## Pd3AuSi (space group C2/m)
ML-r2SCAN results
mean imaginary dielectric constant ε₂ due to interband transitions at wavelengths of 800 to 2500 nm: 34.8

## Ba6La4Ga9Ag2Cl18 (space group Fm-3m, cubic)
ML-r2SCAN results
mean imaginary dielectric constant ε₂ due to interband transitions at wavelengths of 800 to 2500 nm: 5.9